Estimated by a model fitted to DFT

Pbcn CaB2O4(001) on P3121 Te(10-10) | estimated r2SCAN+rVV10 | work of separation 0.27 J/m²
AgLaOS(102)/Gd3BiO3(100) interface | estimated r2SCAN+rVV10 | work of separation 1.4 J/m²